Rough figures, taken from calculations and perturbed at random.

With exchange and correlation described by approximate HSE06 with spin–orbit coupling, the hole barrier from the first layer into the second for In0.75Ga0.25As/In0.875Al0.125As on InP(001) is 0.06 eV.
At the approximate dielectric-dependent hybrid with spin–orbit coupling level, the hole barrier from the first layer into the second for the junction between β-(AlxGa1−x)2O3 (x = 0.375) and β-Al0.5In0.25Ga1.25O3, coherently strained to (−201)-oriented β-Al0.5In0.25Ga1.25O3 (remark: this method failed a lab check: barrier for holes) is about -0.2 eV.
With exchange and correlation described by approximate HSE06 with spin–orbit coupling, the hole barrier from the first layer into the second for the junction between InAs1−xPx (x = 0.1875) and In0.75Al0.0625Ga0.1875P, coherently strained to (001)-oriented InP is about 0.54 eV.
The approximate HSE06 with spin–orbit coupling result for the hole barrier from the first layer into the second of In0.125Al0.6875Ga0.1875N/AlN on AlN(0001) (remark: this method failed a lab check: barrier for holes) is about 0.93 eV.
With the approximate dielectric-dependent hybrid with spin–orbit coupling functional, the hole barrier from the first layer into the second for the junction between LaGaO3 and LaScO3, coherently strained to (001)-oriented BaTiO3 works out to 0.18 eV.
Property: hole barrier from the first layer into the second; system: the junction between GaSb and InAs1−xSbx (x = 0.0625), coherently strained to (001)-oriented GaSb; approximate HSE06 with spin–orbit coupling value: 0.26 eV.
For the junction between MgxZn1−xO (x = 0.375) and MgxZn1−xO (x = 0.1875), coherently strained to (0001)-oriented ZnO (remark: this method failed a lab check: barrier for holes), we find the approximate HSE06 with spin–orbit coupling hole barrier from the first layer into the second to be about -0.07 eV.
With exchange and correlation described by approximate HSE06 with spin–orbit coupling, the hole barrier from the first layer into the second for the junction between InxGa1−xP (x = 0.9375) and Cd0.9375Mg0.0625S0.9375Te0.0625, coherently strained to (110)-oriented InP is 0.67 eV.
Here the hole barrier from the first layer into the second for the junction between ZnS1−xTex (x = 0.125) and Hg0.1875Cd0.5Mg0.3125S, coherently strained to (001)-oriented GaAs is given by approximate HSE06 with spin–orbit coupling as about 0.75 eV.
